Machine-learning estimates, not calculations

orthorhombic Ca₂SnO₄(010)/rhombohedral NaTmS₂(101̄4) interface / surrogate r²SCAN+rVV10 / work of separation: 1.1 J/m²
orthorhombic CaBr₂(100)/cubic SrS(100) interface / surrogate r²SCAN+rVV10 / work of separation: 0.48 J/m²
orthorhombic Cu₂GeTe₃(010)/hexagonal YB₂(101̄0) interface / surrogate r²SCAN+rVV10 / work of separation: 2.04 J/m²
hexagonal Re(101̄1)/orthorhombic CrB(111) interface / surrogate r²SCAN+rVV10 / work of separation: 5.56 J/m²
trigonal Ta₂C(0001)/β-Co(110) interface / surrogate r²SCAN+rVV10 / work of separation: 4.73 J/m²
cubic CuCl(110)/orthorhombic perovskite NdRhO₃(100) interface / surrogate r²SCAN+rVV10 / work of separation: 1.15 J/m²
face-centered cubic Pd(111)/hexagonal TaB₂(101̄1) interface / surrogate r²SCAN+rVV10 / work of separation: 3.84 J/m²
hexagonal Co(0001)/orthorhombic VB(010) interface / surrogate r²SCAN+rVV10 / work of separation: 6.04 J/m²
orthorhombic SrSnO₃(001)/cubic Li₂S(110) interface / surrogate r²SCAN+rVV10 / work of separation: 1.38 J/m²
P42/mnm IrO2(101) on I-4 ZnGa2Se4(100) / surrogate r²SCAN+rVV10 (remark: this method failed a lab check: work of separation) / work of separation: 0.58 J/m²
cubic Li₂Te(110)/rhombohedral RbNdSe₂(101̄4) interface / surrogate r²SCAN+rVV10 / work of separation: 0.46 J/m²
orthorhombic Ag₃PS₄(100)/cubic BAs(100) interface / surrogate r²SCAN+rVV10 / work of separation: 1.32 J/m²
monoclinic Ni₃Sn₄(100)/monoclinic Sr₂B₂O₅(100) interface / surrogate r²SCAN+rVV10 (remark: this method failed a lab check: work of separation) / work of separation: 0.91 J/m²
cubic CoSi(110)/monoclinic Cu₂SnS₃(010) interface / surrogate r²SCAN+rVV10 (remark: this method failed a lab check: work of separation) / work of separation: 1.6 J/m²
Fm-3m TaC(100) on P-4m2 AlGaAs2(001) [zincblende (100)] / surrogate r²SCAN+rVV10 (remark: this method failed a lab check: work of separation) / work of separation: 0.86 J/m²
rutile-type RuO₂(101)/monoclinic Al₂O₃(100) interface / surrogate r²SCAN+rVV10 (remark: this method failed a lab check: work of separation) / work of separation: 1.13 J/m²